Estimates from a network trained on simulations (not first-principles results).

Task: estimate the ML-r²SCAN result for a (1 0 0) slab of orthorhombic AlPdSm (No. 62).
Answer: surface energy per unit area 1.37 J/m^2

Q: What does ML-r²SCAN give for a (0 1 0) slab of monoclinic Ba2CuSe3 (No. 9)?
A: The surface energy per unit area is 0.38 J/m^2.

Q: What does ML-r²SCAN give for the (010) surface of ScNi2Cu (Cmmm)?
A: The surface energy per unit area is 1.95 J/m^2.

Q: What does ML-r²SCAN give for the (11-20) surface of Ag8Co7AlO16 (R-3m)?
A: The surface energy per unit area is 1.50 J/m^2.